Estimated by a model fitted to DFT

rutile GeO2, N at an O site next to a Fe atom at an interstitial site / estimated HSE06 / binding energy of the complex formed via N_O(0) + Fe_i(+1) → N_O–Fe_i(+1) 1.47 eV